Crystal & Symmetry & Method & Result \\
\hline
Cs$_{2}$Rb$_{3}$Cd$_{3}$Ga$_{3}$F$_{28}$ & P4bm, no. 100 & ML-DFT (r2SCAN) & high-frequency dielectric constant ε$_{∞}$ 2.42 \\
Co$_{3}$MnO$_{8}$ & P6$_{3}$mc, no. 186 & ML-hybrid DFT (HSE06) & high-frequency dielectric constant ε$_{∞}$ 8.1 \\
ordered In$_{0.2}$Al$_{0.8}$As & Cm, no. 8 & ML-HSEsol & high-frequency dielectric constant ε$_{∞}$ 8.6 \\
Cs$_{2}$RbP$_{3}$O$_{9}$ & R3, no. 146 & ML-DFT (r2SCAN) & electronic contribution to the dielectric constant from r2SCAN 2.27 \\
C$_{6}$H$_{13}$Cl$_{2}$NO$_{5}$ & P2$_{1}$, no. 4 & ML-hybrid DFT (HSE06) & high-frequency dielectric constant ε$_{∞}$ 2.41 \\
Ca[La(OH)$_{4}$]$_{2}$ & P2/c, no. 13 & ML-hybrid DFT (HSE06) & high-frequency dielectric constant ε$_{∞}$ 2.92 \\
Ac$_{3}$SbTe$_{6}$ & R$\bar{3}$m, no. 166 & ML-r2SCAN and r2SCAN+rVV10 & high-frequency dielectric constant ε$_{∞}$ 10.1 \\
VSbPO7 & I-42d & ML-r2SCAN+U and HSE06 & high-frequency dielectric constant ε$_{∞}$ 3.50 \\
Os$_{2}$ZrSn & Fm$\bar{3}$m, no. 225 & ML-hybrid DFT (HSE06) & high-frequency dielectric constant ε$_{∞}$ 20.8 \\
Be$_{3}$GeS$_{5}$ & C222$_{1}$, no. 20 & ML-HSEsol & high-frequency dielectric constant ε$_{∞}$ 5.29 \\
MnGe$_{2}$O$_{6}$ & P4$_{2}$/mnm, no. 136 & ML-PBEsol+U & high-frequency dielectric constant ε$_{∞}$ 6.41 \\
Y$_{2}$MgGe$_{4}$O$_{12}$ & P$\bar{1}$, no. 2 & ML-r2SCAN and HSE06 & high-frequency dielectric constant ε$_{∞}$ 3.14 \\
Pd(SO$_{4}$)$_{2}$ & C2/m, no. 12 & ML-hybrid DFT (HSE06) & high-frequency dielectric constant ε$_{∞}$ 3.60 \\
YBi$_{3}$O$_{6}$ & P1, no. 1 & ML-DFT (r2SCAN) & high-frequency dielectric constant ε$_{∞}$ 5.24 \\
LuAP (LuAlO$_{3}$) & R3c, no. 161 & ML-DFT (r2SCAN) & electronic contribution to the dielectric constant from r2SCAN 3.78 \\
Ga24IrP7N32 & P1 & ML-DFT (r2SCAN) & electronic contribution to the dielectric constant from r2SCAN 5.92 \\
TlTiVO$_{5}$ & Pna2$_{1}$, no. 33 & ML-r2SCAN+U & high-frequency dielectric constant ε$_{∞}$ 4.97 \\
Ra$_{3}$Ba$_{13}$O$_{16}$ & C2/m, no. 12 & ML-DFT (r2SCAN) & high-frequency dielectric constant ε$_{∞}$ 3.94 \\
La$_{2}$FePtO$_{6}$ & P$\bar{1}$, no. 2 & ML-hybrid DFT (HSE06) & high-frequency dielectric constant ε$_{∞}$ 5.47 \\
Mg$_{10}$Hg$_{4}$SnTe$_{16}$ & Imm2, no. 44 & ML-DFT (r2SCAN) & high-frequency dielectric constant ε$_{∞}$ 6.90 \\
As4Te3Se3 & Pmc21 & ML-DFT (r2SCAN) & electronic contribution to the dielectric constant from r2SCAN 26.7 \\
ordered Cd$_{0.5}$Zn$_{0.5}$S & I422, no. 97 & ML-hybrid DFT (HSE06) & high-frequency dielectric constant ε$_{∞}$ 5.44 \\
NaCoGeO$_{4}$ & P2$_{1}$/m, no. 11 & ML-hybrid DFT (HSE06) & high-frequency dielectric constant ε$_{∞}$ 3.60 \\
K$_{2}$Hg$_{3}$Pb$_{2}$Se$_{8}$ & P2$_{1}$3, no. 198 & ML-DFT (r2SCAN) & electronic contribution to the dielectric constant from r2SCAN 7.37 \\